Surrogate-model predictions

He interstitial [+2] in SiC (space group P63mc) (4H) was studied in ML-estimated r2SCAN, where its migration enthalpy equals 2.09 eV.
Within ML-r2SCAN, the As_O–V_O complex in the -1 charge state in Al2O3 (space group C2/m) (θ-phase) is found to have a migration barrier of 4.12 eV.